Predictions of a model fitted to DFT for possibly hypothetical materials (not simulated directly):

Calculations on Fm-3m Rb2PbCl6 (110) grown on P3221 SiO2 (01-11) with ML-r2SCAN+rVV10 with HSE06 band edges yield a valence band offset Ev(Rb2PbCl6) − Ev(SiO2) of 0.97 eV. With ML-r2SCAN+rVV10 with HSE06 band edges, we obtain for Pmn21 Ag3PS4(010) on C2/m Ga2O3(100) a valence band offset Ev(Ag3PS4) − Ev(Ga2O3) of 1.96 eV. Calculations on Pn-3m Cu2O (111) grown on P-3m1 Hf2N2S (0001) with ML-r2SCAN+rVV10 with HSE06 band edges yield a valence band offset Ev(Cu2O) − Ev(Hf2N2S) of 0.28 eV. With ML-r2SCAN+rVV10 with HSE06 band edges, we obtain for I4/mcm KN3(112) on I-42d CuGaSe2(110) a valence band offset Ev(KN3) − Ev(CuGaSe2) of -2.25 eV. Calculations on Pnma La2TiO5 (001) grown on R-3 CaPtF6 (01-12) with ML-r2SCAN+rVV10 with HSE06 band edges yield a valence band offset Ev(La2TiO5) − Ev(CaPtF6) of 1.52 eV. Calculations on I4/mmm SnF4(001) on R-3m Sr3P2O8(0001) with ML-r2SCAN+rVV10 with HSE06 band edges yield a valence band offset Ev(SnF4) − Ev(Sr3P2O8) of -4.56 eV. Calculations on P63/mmc WSe2 (0001) grown on R3m InSe (0001) with ML-r2SCAN+rVV10 with HSE06 band edges yield a valence band offset Ev(WSe2) − Ev(InSe) of 0.57 eV. With ML-r2SCAN+rVV10 with HSE06 band edges, we obtain for Pnma CaTiO3 (010) grown on Fd-3m Si (111) a valence band offset Ev(CaTiO3) − Ev(Si) of -2.97 eV. Calculations on I-42d MgGeAs2 (001) grown on Pbam Ca2SnO4 (111) with ML-r2SCAN+rVV10 with HSE06 band edges yield a valence band offset Ev(MgGeAs2) − Ev(Ca2SnO4) of 2.80 eV. Calculations on R-3m KLaO2(10-14) on Immm CsS(101) with ML-r2SCAN+rVV10 with HSE06 band edges yield a valence band offset Ev(KLaO2) − Ev(CsS) of -0.46 eV. With ML-r2SCAN+rVV10 with HSE06 band edges, we obtain for 4H SiC(11-20) on Pnnm FeSe2(010) a valence band offset Ev(SiC) − Ev(FeSe2) of -0.71 eV. Calculations on Fm-3m MgS(100) on Fd-3m Si(111), fit 2 with ML-r2SCAN+rVV10 with HSE06 band edges yield a valence band offset Ev(MgS) − Ev(Si) of -2.57 eV. With ML-r2SCAN+rVV10 with HSE06 band edges, we obtain for P-43m Cu3TaTe4(110) on I4/mmm SnF4(001) a valence band offset Ev(Cu3TaTe4) − Ev(SnF4) of 5.25 eV. Calculations on Ibam SiSe2(010) on Fm-3m MgS(100) with ML-r2SCAN+rVV10 with HSE06 band edges yield a valence band offset Ev(SiSe2) − Ev(MgS) of -0.63 eV. Calculations on P3121 BeF2 (10-11) grown on P42/m PdS (001) with ML-r2SCAN+rVV10 with HSE06 band edges yield a valence band offset Ev(BeF2) − Ev(PdS) of -5.60 eV. Calculations on P63/mmc K3P (10-10) grown on R-3m SnSb2Te4 (0001) with ML-r2SCAN+rVV10 with HSE06 band edges yield a valence band offset Ev(K3P) − Ev(SnSb2Te4) of 0.20 eV.